Estimates, from a fitted model

Columns: ML-estimated linear expansion coefficient [10⁻⁶ K⁻¹]; ML-estimated volume per atom [Å³]; ML-estimated enthalpy of formation from the elements [eV/atom]; ML-estimated point of fusion [kelvin]; ML-estimated thermal conductivity [W/(m K)]
Sr7Co(TcO6)2 | 12.2 14.2 -2.7 1916 1.97
Sn0.9Pb0.1F4 | 16.0 13.4 -2.4 763 3.54
EuGe2 (europium digermanide) | 15.8 23 -0.62 1318 8.1
CdH2 | 25.0 12.4 0.17 452 3.70
Co2N0.636S0.1938O0.0102 | 13.5 10.2 -0.09 1340 2.83
ZrLiAsO5 | 7.8 12.6 -2.6 1574 3.82
Cu12Zr | 15.5 12.5 -0.05 1287 54
Zn3MgSb2O9 | 8.8 11.0 -2.0 1731 4.77
Gd2Tb2SO5 | 9.4 15.7 -3.7 2344 2.81
Ga8Ag2O13 | 6.6 11.5 -2.0 1660 5.2
InZn2KS4 | 14.0 24 -1.1 1297 1.92
Fe5Cu3 | 13.8 12.1 0.08 1330 48.4
DyCeGe | 11.6 27 -0.77 1924 2.40
KAlSe2 | 25.1 28 -1.4 1118 1.59
Zn4Sm3NdO10 | 10.2 13.2 -2.9 1852 2.01
SiRuMnPd | 10.9 13.5 -0.51 1563 14.9